Estimates for ideal, clean interfaces

{"formula": "InGaO3(11-20) (P6_3/mmc)/CsCl(110) (Pm-3m) interface", "xc": "ML-predicted r²SCAN+rVV10", "work of separation [J/m²]": 0.65}
{"formula": "ZrAl3(101) (I4/mmm)/TaN(10-10) (P-62m) interface", "xc": "ML-predicted r²SCAN+rVV10", "work of separation [J/m²]": 3.58}
{"formula": "Cr2AlC(0001) (P6_3/mmc)/MgAg(100) (Pm-3m) interface", "xc": "ML-predicted r²SCAN+rVV10", "work of separation [J/m²]": 2.87}
{"formula": "Ni3S2(10-11) (R32)/InGaAs2(100) (P-4m2) [zincblende (110)] interface", "xc": "ML-predicted r²SCAN+rVV10", "remark": "this method failed a lab check: work of separation", "work of separation [J/m²]": 0.88}
{"formula": "C(0001) (P6_3/mmc)/Ba2SnO4(001) (I4/mmm) interface", "xc": "ML-predicted r²SCAN+rVV10", "remark": "this method failed a lab check: work of separation", "work of separation [J/m²]": 0.4}
{"formula": "Mo3Ge(110) (Pm-3n)/NdPt2(110) (Fd-3m) interface", "xc": "ML-predicted r²SCAN+rVV10", "work of separation [J/m²]": 4.07}
{"formula": "Ca(001)/orthorhombic perovskite-structured LaGaO3(120) interface", "xc": "ML-predicted r²SCAN+rVV10", "remark": "this method failed a lab check: a work of adhesion's change between two substrates", "work of separation [J/m²]": 1.79}
{"formula": "TaB2(10-11) (P6/mmm)/Ba2SnO4(001) (I4/mmm) interface", "xc": "ML-predicted r²SCAN+rVV10", "remark": "this method failed a lab check: work of separation", "work of separation [J/m²]": 0.57}